{"compound": "Au1 Te4 Th2", "space_group": "R-3m", "system": "(10-10) face", "method": "ML-r2SCAN+D4", "work function Φ [eV]": 4.30}
{"compound": "β-Al1.25In0.25Ga0.5O3/β-AlIn0.25Ga0.75O3 on β-In0.25Ga1.75O3(001)", "method": "an ML model of a dielectric-dependent hybrid with spin–orbit coupling", "remark": "this method failed a lab check", "VBM of β-Al1.25In0.25Ga0.5O3 relative to β-AlIn0.25Ga0.75O3 [eV]": -0.07}